Surrogate-model predictions

| Compound | Case | Theory | Migration barrier [eV] |
|---|---|---|---|
| 4H-SiC | diffusion of the Zn_{C}-V_{C} complex, q=-2 | ML-HSE06 hybrid DFT | 3.97 |
| θ-Al₂O₃ | interstitial Ge diffusion, q=-2 | surrogate r2SCAN meta-GGA | 0.75 |